Estimates from a network trained on simulations for materials that may not exist.

We ran ML-r2SCAN on BaPr2PdO5 in P4/mbm (remark: without LO-TO splitting) and found that its top zone-centre optical mode is 689 cm⁻¹.
When LiSc(SeO4)2 in I-4 is calculated with ML-PBE0 (remark: without LO-TO splitting), the top zone-centre optical mode is 892 cm⁻¹.
When Hf2TiO6 in R-3m is calculated with ML-PBEsol+U (remark: without LO-TO splitting), the top zone-centre optical mode is 759 cm⁻¹.
When Mg3Si6P8 in P4332 is calculated with ML-r2SCAN (remark: without LO-TO splitting), the top zone-centre optical mode is 529 cm⁻¹.
When YIn2VO6 in R3 is calculated with ML-r2SCAN+U (remark: without LO-TO splitting), the top zone-centre optical mode is 626 cm⁻¹.
We ran ML-r2SCAN+rVV10 on AgZnInSe3 in Cm (remark: without LO-TO splitting) and found that its top zone-centre optical mode is 232 cm⁻¹.
When Sr3Al3Si2SbO14 in P321 is calculated with ML-r2SCAN (remark: without LO-TO splitting), the top zone-centre optical mode is 1011 cm⁻¹.
When BaZnCl4 in Pbcn is calculated with ML-r2SCAN+rVV10 (remark: without LO-TO splitting), the top zone-centre optical mode is 315 cm⁻¹.